The following values are all machine-learning estimates of the named functional's results, rather than calculations or measurements. Some random noise has been added.

ML-HSE06 hybrid DFT predicts the Eb (neutral pair from neutral constituents, energy released on pairing) for a pair made of a Mn interstitial defect and substitutional Ta on the Cu site in cuprite Cu2O to be 2.6 eV.
Property: work of separation; system: the interface between Rh(111) and Hf-terminated SrHfO3(101) containing 9.0e14 sulfur atoms per square centimetre (remark: not checked against measurements); ML-r2SCAN meta-GGA value: 0.2 J/m².
Based on ML-r2SCAN meta-GGA, the segregation energy (dopant energy at the best interface site minus that inside the semiconductor) for sulfur at a site normally held by Si at the buried interface of a-SiO2-covered SiGe3(001) (remark: an idealized interface; a learned potential made the glass) is estimated at -1.9 eV.
When Naᵢ–Cu_Si in diamond cubic Si (Fd3̄m) is treated with ML-HSE06 hybrid DFT, the binding energy Eb (positive = bound) for neutral defects is 1.59 eV.
The value we adopt for the ML-HSE06 hybrid DFT pairwise binding energy of the hafnium-on-Te substitution directly beside bismuth occupying one Mo site in 1L-MoTe2 (remark: all defects neutral) is 1.4 eV.
[ML-r2SCAN meta-GGA] The work of separation (relaxed separated slabs minus the joined interface, per unit area, with the impurity on its preferred side) for N-terminated ε-TaN-structured TaN(11-21) covered first with 0.53 ML of nitrogen and then with Ni(001) (remark: not checked against measurements) is 2.3 J/m².
For an Y substitutional paired with an interstitial Au atom in silicon, we find the ML-HSE06 hybrid DFT Eb (isolated defects minus complex) for neutral defects to be 2.2 eV.
For reference, the ML-r2SCAN meta-GGA segregation energy per dopant atom for a substitutional beryllium atom at an interface site in the Ta2B/Si(111) stack (remark: an idealized interface) is about -1.9 eV.
The binding energy (positive if they attract) (between neutral defects) that ML-HSE06 hybrid DFT assigns to Liᵢ-Mnᵢ in beta-gallium oxide is about 0.4 eV.
The value we adopt for the ML-HSE06 hybrid DFT neutral-interstitial binding energy of a single chlorine interstitial attached to a monovacancy with four Te substituted in its first shell in Si is about 0.6 eV.
In this work, the segregation energy (energy change on moving the dopant from inside the semiconductor to its most stable interface site) for one cobalt atom in an interstitial position at the buried interface of Ga-covered SiGe(110) (remark: an idealized interface) at the ML-r2SCAN meta-GGA level is -2.74 eV.
If ML-r2SCAN meta-GGA is used for the zirconium interstitial sitting between the Lu film and the SiGe(001) surface (remark: an idealized interface), the resulting segregation energy per dopant atom is about -1.36 eV.
Method: ML-r2SCAN meta-GGA; property: interfacial segregation energy (energy at the preferred interface site, taking the semiconductor interior as zero); structure: interstitial hydrogen at the junction of a-Ga2O3 and Ge(001) (remark: an idealized interface; a learned potential made the glass); value: -2.4 eV.
Within the ML-r2SCAN+rVV10 approximation, the relaxed separation work (lower of the values for leaving the impurity on the film or on the substrate) for Ag(001)/CoSi2(111) with 6.1e14 boron atoms per square centimetre between film and substrate (remark: this method has passed no lab check, and failed one on pairs that react) takes the value about 2.15 J/m².
Within the ML-r2SCAN meta-GGA approximation, the segregation energy for an interstitial carbon atom at the interface that Ge(001) forms with YSb (remark: an idealized interface) takes the value -2.1 eV.
For Cr(110) in contact with baddeleyite-structured HfO2(-111) across an interface containing an amount of sulfur equivalent to 0.14 ML (remark: this method failed a lab check: a work of adhesion's change between two substrates), the interfacial work of separation (both surfaces relaxed, impurity retained by the one that binds it more strongly) at the ML-r2SCAN+rVV10 level of theory is 1.1 J/m².
Modelling an interstitial niobium atom held at a single Sn2V defect in diamond-cubic Ge (Fd-3m) with ML-HSE06 hybrid DFT, one finds that the neutral-interstitial binding energy is about 2.59 eV.
